Surrogate-model predictions

wurtzite GaN, bromine–vacancy defect pair (BrN–VN) by ML-HSE06 → E_bind for Br_N²⁺ + V_N⁰ → (Br_N-V_N)²⁺ (> 0 is attractive) 0.71 eV
MgO (Fm3̄m, no. 225), indium–scandium defect pair (InMg–ScMg) by ML-estimated HSE06 → E_bind for In_Mg⁰ + Sc_Mg⁰ + e⁻ → (In_Mg-Sc_Mg)⁻ (> 0 is attractive) 0.55 eV
monoclinic HfO₂ (P2₁/c, no. 14), arsenic–vacancy defect pair (AsO–VHf) by ML-estimated HSE06 → E_bind for As_O⁺ + V_Hf⁴⁻ → (As_O-V_Hf)³⁻ (> 0 is attractive) 3.4 eV
Si-I, cobalt–antimony defect pair (CoSi–SbSi) by ML-HSE06 → E_bind for Fermi level at the conduction band minimum (> 0 is attractive) 0.71 eV
quartz (SiO₂) (P3₂21, no. 154), silver–copper defect pair (Ag_Si–Cuᵢ) by surrogate HSE06 → E_bind for Ag_Si³⁻ + Cuᵢ⁺ → (Ag_Si-Cuᵢ)²⁻ (> 0 is attractive) 3.35 eV
β-Ga2O3 (C2/m), Ca on Ga's site next to a vacancy of Ga by ML-estimated HSE06 → E_bind for Ca_Ga⁻ + V_Ga³⁻ → (Ca_Ga-V_Ga)⁴⁻ (> 0 is attractive) -0.66 eV
zinc blende BAs, complex of Br at the As position and Si at the B position by estimated HSE06 → E_bind for Br_As⁺ + Si_B⁺ → (Br_As-Si_B)²⁺ (> 0 is attractive) -0.44 eV
wurtzite ZnO, carbon–lanthanum defect pair (CO–LaZn) by ML-estimated HSE06 → E_bind for Fermi level in the middle of the gap (> 0 is attractive) 0.11 eV
α-Al2O3 (R-3c), Na on Al's site next to Sc on Al's site by ML-HSE06 → E_bind for Fermi level in the middle of the gap (> 0 is attractive) 0.18 eV
bixbyite In2O3 (Ia-3), Ta on In's site next to interstitial Co by ML-HSE06 → E_bind for Ta_In²⁺ + Coᵢ²⁺ → (Ta_In-Coᵢ)⁴⁺ (> 0 is attractive) -1.49 eV
cuprite Cu₂O, vacancy–fluorine defect pair (V_Cu–Fᵢ) by ML-predicted HSE06 → E_bind for V_Cu⁰ + Fᵢ⁺ → (V_Cu-Fᵢ)⁺ (> 0 is attractive) 1.74 eV
α-SnO (P4/nmm, no. 129), potassium–magnesium defect pair (KSn–MgSn) by ML-estimated HSE06 → E_bind for neutral pair from neutral constituents (> 0 is attractive) 0.41 eV
cubic GaSb, phosphorus–beryllium defect pair (P_Ga–Beᵢ) by ML-estimated HSE06 → E_bind for P_Ga⁰ + Beᵢ⁰ → (P_Ga-Beᵢ)⁰ (> 0 is attractive) 0.86 eV
4H-SiC, tin–vacancy defect pair (SnC–VSi) by ML-estimated HSE06 → E_bind for neutral pair from neutral constituents (> 0 is attractive) 4.47 eV
beta-Si₃N₄ (P6₃/m, no. 176), oxygen–rhenium defect pair (ON–ReSi) by ML-estimated HSE06 → E_bind for Fermi level at the valence band maximum (> 0 is attractive) -1.59 eV
monoclinic ZrO₂ (P2₁/c, no. 14), niobium–zirconium defect pair (NbZr–ZrO) by ML-estimated HSE06 → E_bind for Nb_Zr⁺ + Zr_O⁰ → (Nb_Zr-Zr_O)⁺ (> 0 is attractive) 1.37 eV